Calculated results with some random noise added

Task: estimate the approximate HSE06 result for the In(Zn)–Li(Zn) pair in zinc-blende ZnSe (space group F-43m).
Answer: binding energy (positive if they attract) (between neutral defects) 2.74 eV

Q: What does approximate HSE06 give for the O(N)–v(Si) pair in sinoite (Si2N2O) (remark: O_N–v_Si can rearrange into a lower defect; v_Si can rearrange into a lower defect)?
A: The binding energy (positive if they attract) (O_N(+1) + v_Si(0) → O_N–v_Si(+1)) is 1.84 eV.

Q: What does approximate HSE06 give for the Sr(La)–Sr(La) pair in rhombohedral LaAlO3 (remark: the host may rearrange around Sr_La–Sr_La(+1))?
A: The binding energy (positive if they attract) (Sr_La(0) + Sr_La(+1) → Sr_La–Sr_La(+1)) is 0.69 eV.

Task: estimate the approximate HSE06 result for Al on Si's site next to Mg on Si's site in alpha-quartz SiO2 (space group P3221) (remark: the host may rearrange around Al_Si–Mg_Si(+2); the host may rearrange around Mg_Si(+1); a lower state of Mg_Si(+1) may be missing).
Answer: binding energy (positive if they attract) (Fermi level at the valence band's top) 1.67 eV

Task: estimate the approximate HSE06 result for the Fe(Ga)–In(Ga) pair in wurtzite GaN.
Answer: binding energy (positive if they attract) (between neutral defects) 0.45 eV

Q: What does approximate HSE06 give for the Hf(Al)–N(O) pair in θ-Al2O3 (space group C2/m)?
A: The binding energy (positive if they attract) (Hf_Al(0) + N_O(-1) → Hf_Al–N_O(-1)) is 0.18 eV.

Task: estimate the approximate HSE06 result for the Nb(Hf)–N(i) pair in monoclinic HfO2 (space group P21/c) (remark: Nb_Hf–N_i(-2) can rearrange into a lower defect; Nb_Hf–N_i can rearrange into a lower defect; N_i(-3) can rearrange into a lower defect; the host may rearrange around N_i(-3); N_i can rearrange into a lower defect).
Answer: binding energy (positive if they attract) (Nb_Hf(+1) + N_i(-3) → Nb_Hf–N_i(-2)) 1.72 eV

Task: estimate the approximate HSE06 result for the Cl(C)–P(C) pair in 4H-SiC (space group P63mc).
Answer: binding energy (positive if they attract) (Cl_C(-1) + P_C(+1) → Cl_C–P_C(0)) -0.06 eV

Q: What does approximate HSE06 give for the P(Te)–P(Te) pair in ZnTe (space group F-43m)?
A: The binding energy (positive if they attract) (P_Te(-1) + P_Te(-1) → P_Te–P_Te(-2)) is -0.7 eV.

Q: What does approximate HSE06 give for the S(N)–Si(Al) pair in wurtzite AlN?
A: The binding energy (positive if they attract) (between neutral defects) is 2 eV.

Task: estimate the approximate HSE06 result for the B(Si)–Na(i) pair in c-Si.
Answer: binding energy (positive if they attract) (B_Si(-1) + Na_i(+1) → B_Si–Na_i(0)) 0.22 eV

Task: estimate the approximate HSE06 result for the Si(Al)–v(Al) pair in B3 AlAs (remark: Si_Al–v_Al can rearrange into a lower defect; v_Al can rearrange into a lower defect).
Answer: binding energy (positive if they attract) (Si_Al(+1) + v_Al(0) → Si_Al–v_Al(+1)) 0.15 eV

Q: What does approximate HSE06 give for the Al(Si)–H(i) pair in HfSiO4 (space group I41/amd)?
A: The binding energy (positive if they attract) (Al_Si(-1) + H_i(+1) → Al_Si–H_i(0)) is 1.06 eV.

Task: estimate the approximate HSE06 result for Al on Zr's site next to Sr on Hf's site in HfZrO4 (space group Pc) (an ordered alloy).
Answer: binding energy (positive if they attract) (Fermi level at mid-gap) -0.32 eV

Task: estimate the approximate HSE06 result for the F(O)–In(Sn) pair in cassiterite (SnO2).
Answer: binding energy (positive if they attract) (F_O(+1) + In_Sn(0) → F_O–In_Sn(+1)) 0.6 eV

Task: estimate the approximate HSE06 result for the Cl(O)–La(Zr) pair in baddeleyite (ZrO2).
Answer: binding energy (positive if they attract) (Cl_O(+2) + La_Zr(0) → Cl_O–La_Zr(+2)) 0.96 eV

Q: What does approximate HSE06 give for the Hf(La)–O(i) pair in A-type La2O3?
A: The binding energy (positive if they attract) (Hf_La(+1) + O_i(+1) → Hf_La–O_i(+2)) is -0.08 eV.

Q: What does approximate HSE06 give for Cu on Zn's site next to a vacancy of O in wurtzite ZnO (space group P63mc)?
A: The binding energy (positive if they attract) (Cu_Zn(0) + v_O(+1) → Cu_Zn–v_O(+1)) is 1.31 eV.

Q: What does approximate HSE06 give for the Ga(Ti)–H(i) pair in rutile TiO2 (remark: sensitive to the host's soft mode)?
A: The binding energy (positive if they attract) (Ga_Ti(-1) + H_i(0) → Ga_Ti–H_i(-1)) is -0.29 eV.

Q: What does approximate HSE06 give for P on Si's site next to P on Si's site in beta-Si3N4 (space group P63/m) (remark: some electrons of P_Si–P_Si(-4) may be the host's own; P_Si–P_Si(-4) may not be converged; some electrons of P_Si(-3) may be the host's own)?
A: The binding energy (positive if they attract) (P_Si(-3) + P_Si(-1) → P_Si–P_Si(-4)) is -0.1 eV.

Q: What does approximate HSE06 give for the F(O)–S(O) pair in beta-Ga2O3?
A: The binding energy (positive if they attract) (F_O(+1) + S_O(+2) → F_O–S_O(+3)) is -0.57 eV.

Task: estimate the approximate HSE06 result for the Cl(S)–W(Mo) pair in 2H-MoS2.
Answer: binding energy (positive if they attract) (Cl_S(0) + W_Mo(0) → Cl_S–W_Mo(0)) -0.35 eV

Task: estimate the approximate HSE06 result for the As(C)–As(C) pair in C (space group Fd-3m) (remark: As_C–As_C(0) has rearranged away from the named sites; the host may rearrange around As_C–As_C(0); As_C–As_C(0) may not be converged).
Answer: binding energy (positive if they attract) (between neutral defects) 0.59 eV

Task: estimate the approximate HSE06 result for the Y(Zr)–v(O) pair in zircon-type ZrSiO4.
Answer: binding energy (positive if they attract) (Fermi level at the host's own trapped electron's level) -0.62 eV

Task: estimate the approximate HSE06 result for the O(P)–Se(P) pair in cubic InP (space group F-43m).
Answer: binding energy (positive if they attract) (O_P(+1) + Se_P(+1) → O_P–Se_P(+2)) -0.1 eV

Q: What does approximate HSE06 give for Hf on In's site next to a vacancy of Zn in InGaZnO4 (space group P2/m) (an ordered alloy) (remark: the host may rearrange around Hf_In–v_Zn(+1); the host may rearrange around v_Zn(0))?
A: The binding energy (positive if they attract) (Hf_In(+1) + v_Zn(0) → Hf_In–v_Zn(+1)) is 0.7 eV.

Task: estimate the approximate HSE06 result for the F(O)–Mo(In) pair in bixbyite In2O3.
Answer: binding energy (positive if they attract) (between neutral defects) -0.35 eV

Task: estimate the approximate HSE06 result for the Y(Ge)–v(O) pair in α-quartz GeO2 (space group P3121) (remark: Y_Ge can rearrange into a lower defect).
Answer: binding energy (positive if they attract) (Y_Ge(-1) + v_O(+2) → Y_Ge–v_O(+1)) 2.99 eV

Task: estimate the approximate HSE06 result for the Sn(Ga)–Te(As) pair in zinc-blende GaAs (space group F-43m).
Answer: binding energy (positive if they attract) (Sn_Ga(+1) + Te_As(+1) → Sn_Ga–Te_As(+2)) -0.14 eV

Task: estimate the approximate HSE06 result for the Sn(In)–H(i) pair in CuAu-I ordered In0.5Ga0.5As (space group P-4m2) (modeled as an ordered alloy).
Answer: binding energy (positive if they attract) (between neutral defects) 0.38 eV

Q: What does approximate HSE06 give for Bi on Ge's site next to Ga on Ge's site in diamond-cubic Ge (space group Fd-3m)?
A: The binding energy (positive if they attract) (between neutral defects) is 1.12 eV.

Q: What does approximate HSE06 give for N on P's site next to a vacancy of Ga in zinc-blende GaP (space group F-43m) (remark: N_P–v_Ga can rearrange into a lower defect; v_Ga can rearrange into a lower defect)?
A: The binding energy (positive if they attract) (between neutral defects) is -0.03 eV.